tetragonal Sc<sub>10</sub>B<sub>3</sub>Bi<sub>4</sub> in I4/mmm by ML-r2SCAN -> smallest principal plasma frequency 1.4 eV
hexagonal Ti<sub>4</sub>AgGaN<sub>2</sub> in P6<sub>3</sub>/mmc by ML-r2SCAN -> smallest principal plasma frequency 2.1 eV